Rough figures, taken from calculations and perturbed at random

compound	space group	system	functional	transition level below conduction band (+1/0) [eV]
monoclinic HfO2	No. 14	W(Hf)-Y(Hf)	approximate HSE06 hybrid DFT	3.08